Machine-learning estimates, not calculations

According to ML-predicted HSE06, C on Hf's site next to S on O's site in monoclinic HfO2 (P21/c) (remark: shallow levels aren't counted) has an energy of the -2/-4 transition above the valence band top of 5.06 eV.